# Estimates from a network trained on simulations for materials that may not exist

Calculations on the hexagonal PdInS₂ (112̄0) surface in P6₃/mmc with ML-r²SCAN yield a γ_surf of 0.5 J/m^2. With ML-r²SCAN, we obtain for the (001) surface of Ta2Hf7Nb2N9 in I4/mmm a γ_surf of 1.5 J/m^2. Calculations on the (021) surface of RbSbZnTe3 in Cmcm with ML-r²SCAN yield a γ_surf of 0.2 J/m^2. With ML-r²SCAN, we obtain for the (121) surface of TmFeO3 in Pnma a γ_surf of 1.4 J/m^2. With ML-r²SCAN, we obtain for the (20-1) surface of MgGd10O16 in Cm a γ_surf of 0.9 J/m^2. With ML-r²SCAN+rVV10, we obtain for the rhombohedral ZnBe₄PoTe₄ (101̄1) surface in R3m a γ_surf of 0.6 J/m^2. Calculations on the tetragonal LiCo₂As₂ (101) surface in I4/mmm with ML-r²SCAN yield a γ_surf of 0.9 J/m^2. With ML-r²SCAN, we obtain for the trigonal Hf₅SiN₃ (213̄0) surface in P3m1 a γ_surf of 1.9 J/m^2. With ML-r²SCAN+rVV10, we obtain for the trigonal FeHfI₆ (101̄2) surface in P3̄1c a γ_surf of 0.2 J/m^2. With ML-r²SCAN, we obtain for the orthorhombic YScSiO₅ (201) surface in Pbam a γ_surf of 1.3 J/m^2. Calculations on the monoclinic Na₄CdSi₄HgS₁₂ (010) surface in Cc with ML-r²SCAN+rVV10 yield a γ_surf of 0.5 J/m^2. Calculations on the (100) surface of MgB10C4 in C2 with ML-r²SCAN yield a γ_surf of 2.4 J/m^2. With ML-r²SCAN, we obtain for the cubic Sc₃SnB (111) surface in Pm3̄m a γ_surf of 1.9 J/m^2. With ML-r²SCAN+rVV10, we obtain for a (102)-oriented surface of tetragonal K₃VS₄ (potassium tetrathiovanadate) in I4̄2m a γ_surf of 0.3 J/m^2. With ML-r²SCAN, we obtain for the (110) surface of Hf2Ru6C in Fm-3m a γ_surf of 2.7 J/m^2. Calculations on the cubic SrAu₄Te (110) surface in F4̄3m with ML-r²SCAN yield a γ_surf of 0.6 J/m^2.